{"formula": "tetragonal CdAs₂(100) with a trigonal SrGeTeO₆(0001) overlayer", "xc": "ML-r²SCAN+rVV10", "remark": "this method failed a lab check", "ideal work of separation (W_sep) [J/m2]": 0.67}
{"formula": "perovskite GdScO₃(110) with a hexagonal Hf(0001) overlayer", "xc": "ML-r²SCAN+rVV10", "remark": "this method failed a lab check", "ideal work of separation (W_sep) [J/m2]": 2.25}
{"formula": "tetragonal Pb₂ZrTiO₆(110) [perovskite (100)] with a cubic TiN(100) overlayer", "xc": "ML-r²SCAN+rVV10", "remark": "this method failed a lab check", "ideal work of separation (W_sep) [J/m2]": 2.39}
{"formula": "skutterudite IrAs₃(100) with a rhombohedral In₆WO₁₂(11-20) overlayer", "xc": "ML-r²SCAN+rVV10", "remark": "this method failed a lab check", "ideal work of separation (W_sep) [J/m2]": 1.28}
{"formula": "cubic BaS(100) with a marcasite-type NiSb₂(101) overlayer", "xc": "ML-r²SCAN+rVV10", "remark": "this method failed a lab check", "ideal work of separation (W_sep) [J/m2]": 0.49}
{"formula": "cubic Lu₂Ti₂O₇(100) with a SiO₂(100) (P4₁2₁2) overlayer", "xc": "ML-r²SCAN+rVV10", "remark": "this method failed a lab check", "ideal work of separation (W_sep) [J/m2]": 2.53}
{"formula": "X₁-La₂SiO₅(10-1) with a cubic GaAs(100) overlayer", "xc": "ML-r²SCAN+rVV10", "remark": "this method failed a lab check", "ideal work of separation (W_sep) [J/m2]": 0.88}
{"formula": "hexagonal MoS₂(0001) with a C15 MgCu₂(100) overlayer", "xc": "ML-r²SCAN+rVV10", "remark": "this method failed a lab check", "ideal work of separation (W_sep) [J/m2]": 1.00}
{"formula": "cubic CoSi₂(111) with a wurtzite-stannite Cu₂MgSiSe₄(110) overlayer", "xc": "ML-r²SCAN+rVV10", "remark": "this method failed a lab check", "ideal work of separation (W_sep) [J/m2]": 0.90}
{"formula": "zircon-type HfSiO₄(110) with a WC-type MoP(10-11) overlayer", "xc": "ML-r²SCAN+rVV10", "remark": "this method failed a lab check", "ideal work of separation (W_sep) [J/m2]": 1.10}
{"formula": "orthorhombic Al₂TiO₅(010) with a tetragonal PrSF(001) overlayer", "xc": "ML-r²SCAN+rVV10", "remark": "this method failed a lab check", "ideal work of separation (W_sep) [J/m2]": 0.68}
{"formula": "β-In₂S₃(001) with an orthorhombic Si₂CN₄(100) overlayer", "xc": "ML-r²SCAN+rVV10", "remark": "this method failed a lab check", "ideal work of separation (W_sep) [J/m2]": 0.79}